Machine-learning estimates, not calculations

{"compound": "C-type Y2O3", "system": "complex of an As_O substitution and an extra, interstitial Li atom", "method": "estimated HSE06", "remark": "shallow levels aren't counted", "energy of the +6/+4 transition above the valence band top [eV]": 0.8}
{"compound": "BN", "space_group": "F-43m", "system": "Li on B's site next to Si on B's site", "method": "ML-predicted HSE06", "complex binding energy with E_F at the conduction band's bottom [eV]": 1.37}
{"compound": "zircon-type ZrSiO4", "system": "substitutional Ca on the Zr site and the Y-on-Zr substitution side by side", "method": "ML-predicted HSE06", "binding energy associated with Ca_Zr(0) + Y_Zr(-1) → Ca_Zr–Y_Zr(-1) [eV]": 0.17}
{"compound": "anatase TiO2", "space_group": "I41/amd", "system": "molybdenum replacing a titanium atom beside iron at a titanium site", "method": "surrogate HSE06", "remark": "shallow levels aren't counted", "position of the 0/-1 level above the VBM [eV]": 3.45}
{"compound": "quartz (SiO2)", "space_group": "P3221", "system": "first-neighbour pair formed by the Te-on-O substitution and As at a site normally held by Si", "method": "surrogate HSE06", "binding energy (positive if they attract) (between neutral defects) [eV]": 1.45}
{"compound": "Al2O3", "system": "Se in interstitial configuration in the 0 charge state, corundum", "method": "ML-r2SCAN", "migration barrier [eV]": 1.59}
{"compound": "ZB GaAs", "system": "W_Ga-Ga_i complex", "method": "ML-predicted HSE06", "binding energy for W_Ga(-1) + Ga_i(+1) → W_Ga–Ga_i(0) [eV]": 1.39}
{"compound": "crystalline InGaZnO4, with Ga and Zn ordered in rows", "system": "Lu_Zn-Ta_Ga complex", "method": "ML-estimated HSE06", "pair binding energy (Lu_Zn(+1) + Ta_Ga(+2) → Lu_Zn–Ta_Ga(+3)) [eV]": -0.44}